Machine-learning estimates, not calculations

Task: estimate the ML-predicted HSE06 result for the Cl interstitial paired with Cl on the C sublattice at nearest-neighbour distance in 4H-SiC in P63mc (remark: shallow levels aren't counted).
Answer: +1/0 thermodynamic level below the CBM 0.72 eV

Q: What does ML-predicted HSE06 give for a Cu_i interstitial beside Sn on the C site in diamond (C) (remark: shallow levels aren't counted)?
A: The 0/-1 level below the conduction band minimum is 1.23 eV.